Rough figures, taken from calculations and perturbed at random

Au on Si's site next to B on Si's site in diamond cubic Si (space group Fd-3m) was studied in approximate DFT-HSE06, where its ε(0/1-) − E_v equals 0.76 eV.
The Mg–Zr complex (MgAl–ZrAl) in α-aluminum(III) oxide (space group R-3c) was studied in approximate DFT-HSE06, where its E_bind (> 0 is attractive) for Mg_Al^{0} + Zr_Al^{1+} -> (Mg_Al–Zr_Al)^{1+} equals 0.22 eV.
Within approximate DFT-HSE06, the Li–S complex (LiZn–SO) in zinc monoxide (remark: Li_Zn–S_O(+5) can rearrange into a lower defect; Li_Zn–S_O(+5) may not be converged; Li_Zn–S_O(+3) has rearranged away from the named sites; Li_Zn–S_O(+3) may not be converged) is found to have an ε(5+/3+) − E_v of -0.11 eV.
Within approximate DFT-r2SCAN, P interstitial migration in rhombohedral yttrium oxide fluoride (q=-1) is found to have a ΔE_m for 3D migration of 1.01 eV.
F on O's site next to F on O's site in wurtzite BeO (space group P63mc) was studied in approximate DFT-HSE06, where its E_bind (> 0 is attractive) for F_O^{1+} + F_O^{1+} -> (F_O–F_O)^{2+} equals -0.51 eV.
Within approximate DFT-HSE06, the As–Li complex (AsN–LiGa) in gallium mononitride (remark: As_N–Li_Ga can rearrange into a lower defect) is found to have an E_bind (> 0 is attractive) for E_F at midgap of 0.69 eV.
Ca interstitial migration in indium monophosphide (q=+2) was studied in approximate DFT-HSE06, where its ΔE_m for 3D migration equals 0.83 eV.
The Si–Zr complex (SiAl–ZrAl) in aluminium nitride was studied in approximate DFT-HSE06, where its E_bind (> 0 is attractive) for Si_Al^{1+} + Zr_Al^{1-} -> (Si_Al–Zr_Al)^{0} equals 0.49 eV.